Estimated by a model fitted to DFT

monoclinic HfO2 (P21/c), Cu_i-Hf_i pair
functional: estimated HSE06
stabilization energy of the pair in Cu_i(-1) + Hf_i(+1) → Cu_i–Hf_i(0): 1.42 eV

silicon, complex of substitutional C on the Si sublattice and substitutional O on the Si sublattice
functional: estimated HSE06
binding energy of the 0 complex: 1.15 eV

beta-Ga2O3, complex of the Sn-on-Ga substitution and one Te atom in place of a host O atom at nearest-neighbour separation
functional: surrogate HSE06
binding energy (positive if they attract) (Fermi level at mid-gap): -0.12 eV

3C-SiC (F-43m), nearest-neighbor pair of a Ni_i interstitial and lithium in place of one silicon atom
functional: ML-predicted HSE06
neutral binding energy: 2.87 eV

wurtzite GaN, As on Ga's site next to Sc on Ga's site
functional: estimated HSE06
neutral-state association energy: 0.25 eV